# Predictions of a model fitted to DFT for possibly hypothetical materials (not first-principles results)

## (110) Sr2WO4 surface [#15], from the bulk band edges
ML-r²SCAN+U results
ionization energy: 2.6 eV

## (100) GaTiO3 surface [#12]
ML-DFT (PBEsol) results
ionization energy: 5.3 eV

## Cr3YO6 [#148]
ML-r²SCAN+U, with HSE06's ε∞ results
static dielectric constant: 12

## SrCaMnWO6 [C2/c]
ML-r²SCAN+U results
m_h*: 7 m_e

## Fe4GaGeS8 [#2]
ML-r2SCAN meta-GGA results
K_0: 46 GPa

## (100) CsAuBr4O12 surface [#2]
ML-r2SCAN meta-GGA results
surface energy: 0.1 J/m2

## (041) Fe5Cu surface [#65]
ML-RPBE results
adsorption energy of atomic sulfur at the GGA-RPBE level: -2.2 eV

## NiRh4PdGa2 [#123]
ML-r2SCAN meta-GGA results
predicted energy gap: 0.0 eV

## (10-14) Hf8C3N2 surface [#166]
ML-RPBE results
adsorption energy of atomic nitrogen at the GGA-RPBE level: -3.4 eV

## CaLa2C6 [P21/c]
ML-r2SCAN meta-GGA results
remark: without LO-TO splitting
ω_max(Γ): 1709 cm^-1

## (110) NiZn surface [#221]
ML-r2SCAN meta-GGA results
r²SCAN adsorption energy of H: -0.6 eV

## melt-quenched amorphous scandium-germanium-tellurium-selenium (9 at.% Sc, 48 at.% Ge, 22 at.% Te and 21 at.% Se)
an ML model of a learned potential results
dens.: 4.9 g/cm^3

## La7BeCu15Ag21Pt14 [P6/mmm]
ML-r2SCAN meta-GGA results
K_0: 125 GPa

## Ca3Al4Si4 [#217]
ML-PBEsol with spin–orbit coupling results
bulk resistivity at room temperature: 72 μΩ·cm

## InGaAs2 covered by Tm2O3
ML-r²SCAN with hybrid band edges results
remark: a learned potential made the glass; this method failed a lab check; 4f levels left out
barrier height for electrons going from InGaAs2 to Tm2O3: 2.6 eV

## (10-1) MnAs6 surface [#11]
ML-r2SCAN meta-GGA results
electron work function: 4.8 eV